Estimates from a network trained on simulations.

With ML-HSE06, we obtain for Ca4PS2Br [P2/m] an estimated band gap Eg of 2.15 eV. Calculations on Li at the Cd position in orthorhombic CdSnAsP [I212121, #24] with ML-DD-RSH-CAM (remark: further charges may be stable) yield an acceptor ionization energy (0/-) of 0.00 eV. With ML-r2SCAN, we obtain for orthorhombic Er3Mn12Ag3Ge8 [Cmcm, #63] a rigidity modulus of 52 GPa. With ML-r2SCAN+rVV10, we obtain for amorphous Si22C34N36O8 (at.%, 3.464 g/cm3) (remark: a learned potential made the glass) a Young modulus of 408 GPa. With ML-HSE06, we obtain for Sn on In's site in In3AlP4 [I-42m] (remark: further charges may be stable) a (+/0) charge transition level above the VBM of 1.97 eV. With ML-r2SCAN with HSE06's shift, we obtain for amorphous B0.62W0.38O1.26N0.54 (remark: a learned potential made the glass; this method failed a lab check) an estimated Tauc bandgap Eg of 3.53 eV. With ML-r2SCAN, we obtain for monoclinic Mg2Zr3O8 [C2/m, #12] a r2SCAN-calculated ε_inf of 3.78. Calculations on the Sr-ended orthorhombic perovskite-structured SrHfO3(010)/Zn(0001) interface with ML-r2SCAN+rVV10 with HSE06 band edges yield an n-type barrier height of 2.36 eV. Calculations on the P–Sb exchange defect in cubic Ga8SbP7 [F-43m, #216] (charge: 0) with ML-r2SCAN yield an energy required to interchange two atoms on nearby lattice sites of -0.37 eV. Calculations on the Nb3Hf–a-ZrO2 interface, interfacial oxygen 2 nm⁻² with ML-r2SCAN (remark: a learned potential made the glass; this method failed a lab check) yield a gate electrode EWF of 3.77 eV. Calculations on the rock-salt KF(100)/tetragonal BaTiO3(100) interface with ML-r2SCAN+rVV10 with HSE06 band edges yield a hole barrier from KF into BaTiO3 of -2.87 eV. With an ML model of a dielectric-dependent hybrid with spin–orbit coupling, we obtain for LaInO3/La0.5Bi0.5ScO3 on BaSn0.5Ti0.5O3(001) (remark: this method failed a lab check) an electron barrier from LaInO3 into La0.5Bi0.5ScO3 of -0.43 eV.